Provenance: each value below was estimated by a machine-learned model emulating the named method, and none was calculated or measured. Some random noise has been added.

For the work of separation after relaxation of W(110) on quartz-type SiO2(0001) with 12.2 atoms/nm² of Al where the two meet (remark: this method failed a lab check: a work of adhesion's change between two substrates), ML-estimated r2SCAN+rVV10 yields about 0.5 J/m².
Estimated total binding energy (neutral cluster relative to all its separate neutral parts, positive if bound) for the SnSe3V cluster in silicon (ML-estimated HSE06): 8.2 eV.
With ML-estimated r2SCAN, the interfacial segregation energy for VSi2 on Ge(110) with the Ti interstitial at the interface (remark: an idealized interface) is about -3.10 eV.
Method: ML-estimated HSE06; property: complex binding energy (sum of the two neutral formation energies minus that of the neutral pair); structure: an extra Hf atom between lattice sites and the Zr_Si substitutional defect side by side in Si; value: about 1.0 eV.
ML-estimated r2SCAN relaxed separation energy per unit area for Mo(110) on anti-anatase-type Mo2N(001) with C at a dose of 5.5e14 cm^-2 where the two meet (remark: not checked against measurements): 2.9 J/m2.
Method: ML-estimated HSE06; property: total association energy (energy released when the vacancy and all dopants come together, all species neutral); structure: a single Te2Sn2V defect in Ge (Fd-3m); value: 5.38 eV.
The ML-estimated HSE06 number for the binding energy (drop in energy from two distant neutral defects to one neutral pair) of a pair of adjacent defects in SiGe comprising a single Zn interstitial and a single B atom replacing Si is about 1.31 eV.
Density functional theory with ML-estimated r2SCAN puts the film-substrate work of separation (including relaxation, with the impurity remaining on the surface where it is more stable) for an interface holding Cl at an areal density of 12.1 nm^-2 between Sn(100) and MoO2(010) (tugarinovite structure) (remark: not checked against measurements) at about 0.32 J/m².
